Sc3Rh2Fe9 [Immm], Fe and Rh on each other's sites, charge: 0; ML-DFT (r2SCAN); formation energy of a close antisite pair -0.08 eV
Cd2S3 [Pnma]; ML-DD-r²SCANH with spin-orbit coupling; estimated band gap 2.20 eV
Ca2YInHgO2 [P4/mmm]; ML-DFT (PBEsol); estimated band gap 0.00 eV
Na7LaBe3B7H37 [Pm]; ML-hybrid DFT (HSE06); estimated band gap 6.66 eV
LaSc3Ti9O14 [R3]; ML-DFT (r2SCAN); incompressibility 180 GPa
Hf6Zr6Ni5Pd5 [P-31m]; ML-r²SCAN+rVV10; E_f -0.49 eV/atom
Y4Hf10Ti7N13 [P63/mmc]; ML-DFT (r2SCAN); room-temperature resistivity 72 μΩ·cm
Ba2SnP2 [P21/c], P vacancy; ML-hybrid DFT (HSE06) (remark: further charges may be stable); donor level (+1/0) above Ev 0.76 eV
Ca8Al2NiPt [Cm]; ML-DFT (r2SCAN); modulus of rigidity 13.1 GPa
Ga0.875In0.125As/AlP0.4375As0.5625 heterojunction, strained to GaAs (001); ML-HSE06 + spin-orbit coupling (remark: this method failed a lab check); CBO (AlAs0.5625P0.4375 relative to In0.125Ga0.875As) 0.04 eV
C20H13ClO2S [P-1]; ML-DFT (r2SCAN); incompressibility 10.4 GPa
ZnGaAlTe2Se2 [P1]; ML-r²SCAN and r²SCAN+rVV10; static relative permittivity 10.0